Machine-learning estimates, not calculations

[ML-predicted HSE06] monoclinic HfO2, aluminum in place of one hafnium atom paired with an extra, interstitial oxygen atom (remark: shallow levels aren't counted): transition level below conduction band (+1/0) = 4.31 eV
[ML-HSE06] Hf0.5Zr0.5O2 in hafnia's polar orthorhombic form, with Hf and Zr in alternate (001) planes, N on the O site paired with Y replacing a Hf atom (remark: shallow levels aren't counted): charge transition level (0/-2) below the conduction band minimum = 3.41 eV
[estimated HSE06] diamond, S_C-Co_i complex (remark: shallow levels aren't counted): +1/0 thermodynamic level below the CBM = 2.01 eV
[surrogate HSE06] diamond cubic Si, arsenic in place of one silicon atom next to a cobalt atom at an interstitial site (remark: shallow levels aren't counted): +1/0 level below the conduction band minimum = 0.29 eV
[ML-estimated HSE06] bixbyite In2O3, one F atom in place of a host O atom immediately neighbouring one In atom in an interstitial position (remark: shallow levels aren't counted): distance of the +4/+2 level below the conduction band = 0.61 eV